A fitted model's guesses for possibly hypothetical materials (not first-principles results)

We ran ML-r2SCAN meta-GGA on Y$_{3}$ScAs$_{3}$PO$_{16}$ (Cmce) (at a temperature of 300 K) and found that its cutoff frequency for 50% of the phonon heat transport is 64 cm^-1.

When B2S5O9 (P4/mmm) (at 300 K) is calculated with ML-r2SCAN meta-GGA, the cutoff frequency for 50% of the phonon heat transport is 43 cm^-1.